Output of a DFT surrogate for materials that may not exist (not first-principles results).

[ML-r²SCAN] TmCu4Be (R3m, No. 160): Poisson ratio = 0.317
[ML-r²SCAN] Ti4C2BiTe (P-6m2, No. 187): rms Fermi velocity = 4.50 ×10⁵ m/s